Output of a DFT surrogate (not first-principles results).

[ML-RPBE] TiRu8Si7(210) (Pm-3m): ΔE_ads(COOH) at the RPBE level = -1.00 eV
[ML-RPBE] Y5ZrIr6(150) (Cmmm): ΔE_ads(HCOO) at the RPBE level = -2.92 eV
[an ML model of the study of adsorption in HSE06+D4 (starting from r2SCAN+rVV10's structures)] RbHg5Cl11(010) (C2/m): E_ads of CO (HSE06+D4) = -0.19 eV
[an ML model of the study of adsorption in HSE06+D4 (starting from r2SCAN's structures)] Pt3Au(111) (Pm-3m): E_ads of OH (HSE06+D4) = 0.67 eV